compound  symmetry  system  method  remark  result
InGaO3  Pnma  N substitutional on O, in the growth that favours it most  ML-r2SCAN with HSE06 band edges  further charges may be stable  defect formation energy at mid-gap 2.71 eV
MgF2  Pnma  interstitial F, in the growth that favours it most  ML-r2SCAN with HSE06 band edges  further charges may be stable  defect formation energy at mid-gap 1.20 eV
NaNiSiO3(OH)  P21  H vacancy, in the growth that favours it most  ML-r2SCAN with HSE06 band edges  further charges may be stable  defect formation energy at mid-gap 0.05 eV
Na3Li2PuO6  C2/m  interstitial As  an ML model of the study of a defect (r2SCAN, against HSE06's band edges)  further charges may be stable  ΔH_f of the defect at E_F = E_VBM + E_g/2 in its most favorable growth limit 2.83 eV